## PtBi on ZnO (0001)
ML-DFT-r2SCAN results
interface energy: 1.07 J/m²

## ScRu on AlGaN2 (000-1)
ML-DFT-r2SCAN results
interface energy: 0.77 J/m²

## Sc3Si5 on BP (001)
ML-DFT-r2SCAN results
interface energy: 0.76 J/m²

## VIr3 on Ga2AsP (001)
ML-DFT-r2SCAN results
interface energy: 1.04 J/m²

## Ga on c-BN(001)
ML-DFT-r2SCAN results
interface energy: 4.28 J/m²

## Ni5Ga3 on GaN(000-1)
ML-DFT-r2SCAN results
interface energy: 1.69 J/m²

## Ti5Sn3 on GaN (10-10)
ML-DFT-r2SCAN results
interface energy: 0.05 J/m²

## Pd2Ga on 4H-SiC (000-1)
ML-DFT-r2SCAN results
interface energy: 1.49 J/m²